K2Si4O9 (P212121) by ML-r²SCAN0 => static dielectric constant 5.81
LaVN3 (P1) by ML-HSE => static dielectric constant 26.6
Pr2Cd6O8(O2) (P-1, No. 2) by ML-r²SCANh => static dielectric constant 18.5
Mg2Cd2SSe3 (P-42c, No. 112) by ML-HSEsol => static dielectric constant 7.7
InPO4 (Cmcm) by ML-PBEsol+U => static dielectric constant 8.9
K7BaGa4Sb7O28 (Cm) by ML-r²SCAN => static dielectric constant 10.4
Ba2MnY6O12 (R-3, No. 148) by ML-r²SCAN+U and HSE06 => static dielectric constant 21.0
Ni2Si(P2O7)2 (C2/c) by ML-r²SCAN+U and HSE06 => static dielectric constant 5.70
MnBa2As2 (P-3m1, No. 164) by ML-r²SCANh => static dielectric constant 15.9
GdYCd2S5 (P-1, No. 2) by ML-r²SCAN+D4 => static dielectric constant 15.6
Cs4TeP2Se3O6 (P-1, No. 2) by ML-r²SCANh => static dielectric constant 7.3
Sc14NiCN20 (P-1, No. 2) by ML-r²SCAN => static dielectric constant 30.3
HfReCl7 (P2/c, No. 13) by ML-r²SCAN and r²SCAN+rVV10 => static dielectric constant 5.74
LuCu6Ta7O22 (P2/c, No. 13) by ML-r²SCAN+U, with HSE06's ε∞ => static dielectric constant 29.3
CoSb2O4 (P42/m) by ML-r²SCAN+U and PBEsol+U => static dielectric constant 10.9
CuMnGaTe3 (Cm, No. 8) by ML-r²SCAN+rVV10 and PBEsol+U => static dielectric constant 12.7